These calculated values have been blurred a little, so none is exact.

Density functional theory with approximate r²SCAN puts the E_b for (N_O–Sr_La)[2+] formed from N_O[3+] + Sr_La[-] (positive = bound) for a complex of a Sr substitutional on La and a N substitutional on O (Sr_La–N_O) in rhombohedral perovskite AlLaO3 at 0.72 eV.
Using approximate r²SCAN, we find that the E(Ge site, 2nd Si0.75Ge0.25 atomic layer) − E(main interface site) for bismuth occupying germanium or silicon sites at the interface of silicon grown on (001)-oriented Si0.75Ge0.25 (1.66 × 10¹⁴ atoms per square centimeter) (remark: the alloy is an ordered stand-in) is -0.03 eV.
The E_b for (C_O–Hf_Si)[2+] formed from C_O[2+] + Hf_Si[0] (positive = bound) obtained with approximate PBE0 for a complex of a Hf substitutional on Si and a C substitutional on O (Hf_Si–C_O) in α-quartz SiO2 (remark: C_O–Hf_Si(+2) may not be converged; the host may rearrange around C_O–Hf_Si(+2)) is 0.64 eV.
The approximate r2SCAN+rVV10 with HSE06 band edges functional places the Φ_Bn for C15 ScNi2(100) on a monoclinic HgCdO2(11-1) substrate (remark: this method failed a lab check: a barrier's change between two metals on one substrate) at 0.2 eV.
With exchange and correlation described by approximate HSE, the metastable (0/+) charge transition level above the VBM for a complex of a S substitutional on O and a S substitutional on O (S_O–S_O) in monoclinic HfO2 (remark: a level of S_O–S_O may be missing) is 2.27 eV.
The approximate r2SCAN+rVV10 with HSE06 band edges functional places the Φ_Bp for fcc Au(111) on a monoclinic Ba2ZnO3(010) substrate (remark: this method failed a lab check: a barrier's change between two metals on one substrate) at about 1.25 eV.
Estimated energy to transfer the dopant from the GaAs interior to the interface for S_As at the In0.25Ga0.75As/GaAs(001) interface (1.56 × 10¹⁴ atoms per square centimeter) (approximate HSE): -0.1 eV.
The entry for Ga in place of Ge or Si at the interface of Si0.5Ge0.5 on Si(001) (1.69×10¹⁴ per cm²) (remark: the alloy is an ordered stand-in) records the approximate HSE interface segregation energy E_seg with respect to bulk Si as -0.3 eV.
What does approximate r²SCAN give for the minimum energy found with respect to the nearest pair for charge +2 and defect–defect distance 4.81 Å of a complex of a Ta substitutional on Hf and a F substitutional on O (Ta_Hf–F_O) in monoclinic ZrHfO4 (Pc, modeled as an ordered alloy)? -0.06 eV.
